Neural-network predictions:

With ML-rev-vdW-DF2, we obtain for lithium barium lutetium sulfide (LiBaLuS3) in C2/m an E_f of -2.03 eV/atom.